compound, symmetry, theory, result
LaF3, #176, ML-HSE06, estimated direct gap E_g^dir 9.38 eV
Rb4K2CuSi2O8, #136, ML-r²SCAN, phonon band centre 314 cm-1
P-3m1 MgAl2C2(0001) on P4/nmm LaCuOS(102), -, ML-r²SCAN+rVV10, potential step due to the interface dipole 0.21 eV
"film of cubic TiC(100) on fcc Cu(111), coincidence cell 3", -, ML-r²SCAN+rVV10, work function of TiC minus that of Cu -0.33 eV
BiAg2GaS4, #121, ML-r²SCAN shifted to the HSE06 gap, n(589 nm) 3.15
Mn2SnS4, #74, ML-r²SCAN, smallest intraband plasma frequency 0.50 eV
La2IrAl3, #58, ML-r²SCAN, spectral extent of optical hyperbolicity 0.000 eV
Cu6Zn3As4S12, #146, ML-r²SCAN+rVV10, cohesive energy 3.56 eV per atom